Properties predicted by machine learning for known or invented materials (not first-principles results).

Q: What does ML-r2SCAN meta-GGA give for orthorhombic HfCa2H8 (No. 44)?
A: The Young's modulus of elasticity is 92 GPa.

Q: What does ML-r2SCAN+rVV10 give for hexagonal ordered LiIn0.75Al0.25S2 (No. 194)?
A: The Young's modulus of elasticity is 82 GPa.

Task: estimate the ML-r2SCAN meta-GGA result for hexagonal CuPtHf (No. 191).
Answer: Young's modulus of elasticity 161 GPa

Task: estimate the ML-r2SCAN meta-GGA result for rhombohedral SnNi2Ba (No. 166).
Answer: Young's modulus of elasticity 69 GPa

Task: estimate the ML-r2SCAN+rVV10 result for cubic sodium tin bromide (NaSnBr3) (No. 221).
Answer: Young's modulus of elasticity 27.6 GPa

Task: estimate the ML-r2SCAN+rVV10 result for orthorhombic HoSeCl (No. 59).
Answer: Young's modulus of elasticity 44.6 GPa

Q: What does ML-r2SCAN meta-GGA give for cubic ordered Zn0.5Hg1.5F3 (No. 229)?
A: The Young's modulus of elasticity is 47.6 GPa.

Q: What does ML-r2SCAN+U give for rhombohedral W2V2S11 (No. 166)?
A: The Young's modulus of elasticity is 42.8 GPa.